Surrogate-model predictions

rhombohedral lanthanum aluminum oxide [R-3c, #167], N interstitial complexed with Zn replacing Al (N_i–Zn_Al) by ML-estimated DFT-HSE06 => Eb for (Zn_Al–N_i)⁰ formed from Zn_Al⁻ + N_i⁺ (energy cost of separating the pair) 0.54 eV
bulk 2H-molybdenum(IV) sulfide, diffusion of interstitial I, singly positive by estimated DFT-r2SCAN => migration barrier 0.68 eV
monoclinic HfO2 [P21/c], Mo on Hf's site next to Y on Hf's site by estimated DFT-HSE06 => Eb for (Mo_Hf–Y_Hf)⁻ formed from Mo_Hf⁰ + Y_Hf⁻ (energy cost of separating the pair) 0.06 eV
alpha-quartz germanium oxide, Be interstitial complexed with Te replacing O (Be_i–Te_O) by ML-predicted DFT-HSE06 => Eb for (Te_O–Be_i)⁰ formed from Te_O⁰ + Be_i⁰ (energy cost of separating the pair) 0.87 eV
rock salt magnesia, F replacing O complexed with Cd replacing Mg (F_O–Cd_Mg) by ML-predicted DFT-HSE06 => Eb for neutral pair from neutral constituents (energy cost of separating the pair) 1.05 eV
baddeleyite (zirconium oxide), Y replacing Zr complexed with W replacing Zr (Y_Zr–W_Zr) by surrogate DFT-HSE06 => Eb for (W_Zr–Y_Zr)²⁻ formed from W_Zr⁻ + Y_Zr⁻ (energy cost of separating the pair) -0.12 eV
corundum aluminium oxide, Va_Al-mediated Cu_Al diffusion, net charge -5 by ML-predicted DFT-r2SCAN => migration barrier 2.26 eV
calcium difluoride (CaF2) [Fm-3m, #225], Y replacing Ca complexed with Si replacing F (Y_Ca–Si_F) by estimated DFT-HSE06 => Eb for (Si_F–Y_Ca)⁶⁺ formed from Si_F⁵⁺ + Y_Ca⁺ (energy cost of separating the pair) -1.66 eV
monoclinic gallia, interstitial O complexed with interstitial Ga (O_i–Ga_i) by estimated DFT-HSE06 => Eb for (Ga_i–O_i)⁺ formed from Ga_i³⁺ + O_i²⁻ (energy cost of separating the pair) 3.6 eV
zinc-blende GaAs [F-43m], Na on Ga's site next to Y on Ga's site by ML-predicted DFT-HSE06 (remark: shallow levels aren't counted) => (−/2−) double acceptor level below the conduction band 0.99 eV
4H-carborundum [P63mc, #186], Fe interstitial complexed with Te replacing C (Fe_i–Te_C) by ML-estimated DFT-HSE06 (remark: shallow levels aren't counted) => (2+/0) transition level above the valence band 2.29 eV
tetragonal strontium titanium oxide, Be interstitial complexed with Li replacing Sr (Be_i–Li_Sr) by ML-estimated DFT-HSE06 (remark: shallow levels aren't counted) => (2+/+) double donor level above the valence band 0.29 eV
wurtzite gallium(III) nitride, F interstitial complexed with Sn replacing Ga (F_i–Sn_Ga) by ML-estimated DFT-HSE06 (remark: shallow levels aren't counted) => (2+/0) transition level above the valence band 0.12 eV
zinc blende ZnSe, Va_Zn-mediated Si_Zn diffusion, net charge 0 by ML-DFT-r2SCAN => migration barrier 1.95 eV
α-quartz silicon dioxide [P3221, #154], Cu interstitial complexed with a vacant O site (Cu_i–Va_O) by ML-DFT-HSE06 => Eb for (Va_O–Cu_i)³⁺ formed from Va_O²⁺ + Cu_i⁺ (energy cost of separating the pair) -1.45 eV
wurtzite zinc(II) oxide, Ti replacing Zn complexed with Cl replacing O (Ti_Zn–Cl_O) by ML-DFT-HSE06 (remark: shallow levels aren't counted) => (3+/2+) triple donor level above the valence band 1.78 eV
zinc blende ZnTe, diffusion of interstitial N, singly positive by surrogate DFT-r2SCAN => migration barrier 0.78 eV
hafnium orthosilicate (HfSiO4) [I41/amd, #141], Si on the O site complexed with Ga replacing Hf (Si_O–Ga_Hf) by ML-predicted DFT-HSE06 => Eb for neutral pair from neutral constituents (energy cost of separating the pair) 4.57 eV
wurtzite aluminium nitride, interstitial N complexed with Li replacing Al (N_i–Li_Al) by surrogate DFT-HSE06 => Eb for (Li_Al–N_i)³⁺ formed from Li_Al⁺ + N_i²⁺ (energy cost of separating the pair) 2.9 eV
diamond cubic elemental silicon, Na interstitial complexed with a Zn substitutional (Na_i–Zn_Si) by estimated DFT-HSE06 => Eb for EF = Ev + Eg/2 (energy cost of separating the pair) 1.07 eV
InGaZnO4 [P2/m], Ta on In's site next to a vacancy of Ga, an ordered alloy by ML-predicted DFT-HSE06 => Eb for p-type limit, EF = Ev (energy cost of separating the pair) 0.34 eV
cubic gallium(III) phosphide, Nb replacing Ga complexed with In replacing Ga (Nb_Ga–In_Ga) by ML-estimated DFT-HSE06 => Eb for (In_Ga–Nb_Ga)⁺ formed from In_Ga⁰ + Nb_Ga⁺ (energy cost of separating the pair) 0.07 eV
cubic scandium(III) oxide [Ia-3, #206], Sb replacing Sc complexed with Be replacing Sc (Sb_Sc–Be_Sc) by surrogate DFT-HSE06 => Eb for (Be_Sc–Sb_Sc)³⁻ formed from Be_Sc⁻ + Sb_Sc²⁻ (energy cost of separating the pair) 0.16 eV
diamond-cubic germanium [Fd-3m, #227], F interstitial complexed with a B substitutional (F_i–B_Ge) by ML-predicted DFT-HSE06 (remark: shallow levels aren't counted) => (0/2−) transition level above the valence band 0.58 eV